Estimates, from a fitted model

# ML-estimated electron effective mass [m₀]; ML-estimated high-frequency dielectric constant; ML-estimated static relative permittivity
lithium selenide LiSe 0.440 5.6 11.8
terbium cadmium telluride Tb2CdTe4 0.223 7.8 14.5
ZrSe1.07S0.93 0.57 8.9 33.5
Cd1.45Sc0.04In1.06Sn0.45O4 0.201 4.17 15.4
zinc indium iron oxide Zn3InFeO6 1.22 4.24 12.1
Mg2InC2N5 0.77 3.71 10.0
LaCa3As3 0.60 10.1 22.4
BiSeCl 0.382 8.6 37.4
niobium nitride Nb3N5 0.65 13.3 42.1
Zn2Ga4Bi2Te3Se8 0.364 8.6 16.0